{"compound": "Pt2IrInSr2", "space_group": "#8", "method": "ML-r2SCAN+rVV10", "predicted electronic band gap [eV]": 0.0}